Estimates from a network trained on simulations for possibly hypothetical materials:

Crystal	Symmetry	Method	Ideal solar cell efficiency η (thickness L = 0.5 μm, direct absorption) [%]
monoclinic AgC3O3N2H3S	P21/c	ML-r²SCAN shifted to the HSE06 gap	0.0
monoclinic Zn2Te2VO8	C2/c	ML-r²SCAN+U shifted to the HSE06 gap	1.3
PmTe2OsBr15	P-1	ML-r²SCAN+rVV10 shifted to the HSE06 gap	24.6
triclinic (C2H10N2)(C4H2O4)	P-1	ML-r²SCAN+rVV10 shifted to the HSE06 gap	0.0
orthorhombic Ge5Si	C2221	ML-r²SCAN shifted to the HSE06 gap	23.3
hexagonal barium nickelate	P63mc	ML-r²SCAN+U shifted to the HSE06 gap	1.6
orthorhombic Se4I2O15	Pbcm	ML-r²SCAN+rVV10 shifted to the HSE06 gap	0.1
orthorhombic CaNO2I	Cmcm	ML-r²SCAN shifted to the HSE06 gap	0.2
trigonal Pb2NaF9	P321	ML-r²SCAN shifted to the HSE06 gap	0.0
monoclinic AlNiLa2O6	P21/c	ML-r²SCAN+U shifted to the HSE06 gap	12.4
orthorhombic CF7NO	Pbcm	ML-r²SCAN+rVV10 shifted to the HSE06 gap	0.1
tetragonal AlGaLi2Te4	I-4	ML-r²SCAN shifted to the HSE06 gap	4.4